Machine-learning estimates, not calculations

With ML-estimated HSE06, we obtain for the Ca_Hf–Co_i pair in m-HfO2 a complex binding energy (Ca_Hf^{2-} + Co_i^{3+} → (Ca_Hf–Co_i)^{+}, positive if bound) of 2.08 eV.